Task: estimate the ML-r²SCAN result for the amorphous SiO2/HfO2 interface modified by an oxide layer of 50 at.% La and 50 at.% P on a cation basis (remark: a learned potential made the glass; this method failed a lab check; the HfO2 is largely crystalline).
Answer: shift in threshold voltage -0.49 V

Task: estimate the ML-r²SCAN result for the amorphous SiO2/HfO2 interface modified by an oxide layer of 50 at.% C and 50 at.% Gd on a cation basis (remark: a learned potential made the glass; this method failed a lab check; the HfO2 is largely crystalline).
Answer: shift in threshold voltage -0.48 V

Q: What does ML-r²SCAN give for the amorphous SiO2/HfO2 interface modified by an oxide layer of 75 at.% Ac and 25 at.% Mo on a cation basis (remark: a learned potential made the glass; this method failed a lab check; the HfO2 is largely crystalline)?
A: The shift in threshold voltage is -0.53 V.

Task: estimate the ML-r²SCAN result for the amorphous SiO2/HfO2 interface modified by an oxide layer of 75 at.% Pb and 25 at.% V on a cation basis (remark: a learned potential made the glass; this method failed a lab check; the HfO2 is largely crystalline).
Answer: shift in threshold voltage -0.76 V

Q: What does ML-r²SCAN give for the amorphous SiO2/HfO2 interface modified by an oxide layer of 75 at.% Lu and 25 at.% Mg on a cation basis (remark: a learned potential made the glass; this method failed a lab check; the HfO2 is largely crystalline)?
A: The shift in threshold voltage is -0.26 V.

Q: What does ML-r²SCAN give for the amorphous SiO2/HfO2 interface modified by an oxide layer of 50 at.% Gd and 50 at.% Mg on a cation basis (remark: a learned potential made the glass; this method failed a lab check; the HfO2 is largely crystalline)?
A: The shift in threshold voltage is -0.41 V.

Task: estimate the ML-r²SCAN result for the amorphous SiO2/HfO2 interface modified by an oxide layer of 50 at.% Rb and 50 at.% Zr on a cation basis (remark: a learned potential made the glass; this method failed a lab check; the HfO2 is largely crystalline).
Answer: shift in threshold voltage -1.15 V

Q: What does ML-r²SCAN give for the amorphous SiO2/HfO2 interface modified by an oxide layer of 50 at.% P and 50 at.% Cs on a cation basis (remark: a learned potential made the glass; this method failed a lab check; the HfO2 is largely crystalline)?
A: The shift in threshold voltage is -1.28 V.

Q: What does ML-r²SCAN give for the amorphous SiO2/HfO2 interface modified by an oxide layer of 75 at.% Ra and 25 at.% Pb on a cation basis (remark: a learned potential made the glass; this method failed a lab check; the HfO2 is largely crystalline)?
A: The shift in threshold voltage is -1.26 V.

Q: What does ML-r²SCAN give for the amorphous SiO2/HfO2 interface modified by an oxide layer of 75 at.% Ac and 25 at.% V on a cation basis (remark: a learned potential made the glass; this method failed a lab check; the HfO2 is largely crystalline)?
A: The shift in threshold voltage is -0.51 V.

Q: What does ML-r²SCAN give for amorphous SiO2/HfO2 with an oxide layer of 75% Ba and 25% Li (remark: a learned potential made the glass; this method failed a lab check; the HfO2 is largely crystalline)?
A: The shift in threshold voltage is -1.30 V.

Q: What does ML-r²SCAN give for amorphous SiO2/HfO2 with an oxide layer of 50% B and 50% Tm (remark: a learned potential made the glass; this method failed a lab check; the HfO2 is largely crystalline)?
A: The shift in threshold voltage is -0.19 V.

Q: What does ML-r²SCAN give for the amorphous SiO2/HfO2 interface modified by an oxide layer of 75 at.% Mg and 25 at.% Te on a cation basis (remark: a learned potential made the glass; this method failed a lab check; the HfO2 is largely crystalline)?
A: The shift in threshold voltage is -0.40 V.

Q: What does ML-r²SCAN give for the amorphous SiO2/HfO2 interface modified by an oxide layer of 50 at.% Nb and 50 at.% Tb on a cation basis (remark: a learned potential made the glass; this method failed a lab check; the HfO2 is largely crystalline)?
A: The shift in threshold voltage is -0.19 V.

Q: What does ML-r²SCAN give for the amorphous SiO2/HfO2 interface modified by an oxide layer of 75 at.% Ge and 25 at.% Be on a cation basis (remark: a learned potential made the glass; this method failed a lab check; the HfO2 is largely crystalline)?
A: The shift in threshold voltage is 0.01 V.

Task: estimate the ML-r²SCAN result for the amorphous SiO2/HfO2 interface modified by an oxide layer of 50 at.% P and 50 at.% Sc on a cation basis (remark: a learned potential made the glass; this method failed a lab check; the HfO2 is largely crystalline).
Answer: shift in threshold voltage -0.28 V

Q: What does ML-r²SCAN give for the amorphous SiO2/HfO2 interface modified by an oxide layer of 75 at.% Ho and 25 at.% Gd on a cation basis (remark: a learned potential made the glass; this method failed a lab check; the HfO2 is largely crystalline)?
A: The shift in threshold voltage is -0.37 V.

Task: estimate the ML-r²SCAN result for amorphous SiO2/HfO2 with an oxide layer of 50% W and 50% Yb (remark: a learned potential made the glass; this method failed a lab check; the HfO2 is largely crystalline).
Answer: shift in threshold voltage -0.10 V

Q: What does ML-r²SCAN give for amorphous SiO2/HfO2 with an oxide layer of 75% Tb and 25% Mg (remark: a learned potential made the glass; this method failed a lab check; the HfO2 is largely crystalline)?
A: The shift in threshold voltage is -0.41 V.

Task: estimate the ML-r²SCAN result for the amorphous SiO2/HfO2 interface modified by an oxide layer of 75 at.% Al and 25 at.% U on a cation basis (remark: a learned potential made the glass; this method failed a lab check; the HfO2 is largely crystalline).
Answer: shift in threshold voltage 0.09 V

Q: What does ML-r²SCAN give for amorphous SiO2/HfO2 with an oxide layer of 50% Ga and 50% Ce (remark: a learned potential made the glass; this method failed a lab check; the HfO2 is largely crystalline)?
A: The shift in threshold voltage is -0.28 V.

Q: What does ML-r²SCAN give for the amorphous SiO2/HfO2 interface modified by an oxide layer of 50 at.% Na and 50 at.% Mo on a cation basis (remark: a learned potential made the glass; this method failed a lab check; the HfO2 is largely crystalline)?
A: The shift in threshold voltage is -1.11 V.

Q: What does ML-r²SCAN give for the amorphous SiO2/HfO2 interface modified by an oxide layer of 75 at.% Ce and 25 at.% Li on a cation basis (remark: a learned potential made the glass; this method failed a lab check; the HfO2 is largely crystalline)?
A: The shift in threshold voltage is -0.61 V.

Task: estimate the ML-r²SCAN result for amorphous SiO2/HfO2 with an oxide layer of 50% Sr and 50% Th (remark: a learned potential made the glass; this method failed a lab check; the HfO2 is largely crystalline).
Answer: shift in threshold voltage -0.80 V